Estimates, from a fitted model

The ML-estimated static dielectric constant of C1 Ge1 lies near 10. The ML-estimated static dielectric constant of Cs1 F3 Mg1 lies near 8. The ML-estimated static dielectric constant of Fe2.8Lu0.2O4 lies near 20.